| formula | symmetry | case | functional | remark | result |
|---|---|---|---|---|---|
| Ca2W3O10 | C2/m | - | ML-r2SCAN+U and HSE06 | - | low-frequency dielectric constant 34.8 |
| SrMgAsF | P4/nmm | - | ML-HSE06 | - | estimated band gap 2.37 eV |
| Sb | R-3m | Cu in dilute solid solution | ML-r2SCAN+rVV10 | - | solution energy referenced to the solute's elemental chemical potential 1.14 eV |
| KCu2NbSe4 | Ama2 | N on the Se site, at the allowed chemical potentials that minimize its formation energy | ML-r2SCAN+rVV10 with HSE06 band edges | further charges may be stable | defect formation energy at mid-gap 1.96 eV |
| Ga12Sn3Te8Se16 | C2/m | Ga and Sn on each other's sites, charge: 0 | ML-r2SCAN | - | E_f (close antisite pair) 0.48 eV |
| Fe2TcIn | P21/m | - | ML-r2SCAN | - | ΔEf 0.12 eV atom⁻¹ |
| film of Na(110) on TiO2(001) (anatase structure) | - | - | ML-r2SCAN+rVV10 | this method failed a lab check | interface separation energy 1.29 J/m² |
| GaP/In0.1875Ga0.8125As on GaAs(110) | - | - | ML-HSE06+SOC | this method failed a lab check | CBM of In0.1875Ga0.8125As relative to GaP -0.26 eV |
| YSc2InN | P2 | - | ML-r2SCAN | - | estimated band gap 0.00 eV |
| ZnCN2 | Cmc21 | temperature: 300 | ML-r2SCAN | - | isotopically pure average lattice thermal conductivity at 300 K (r2SCAN, BTE) 6.8 W m⁻¹ K⁻¹ |
| RhAlO3 | R-3c | - | ML-r2SCAN | - | low-frequency dielectric constant 11.2 |
| Li6CaMg4Si2Te2Se2 | R-3m | - | ML-r2SCAN | - | electronic contribution to the dielectric constant from r2SCAN 7.04 |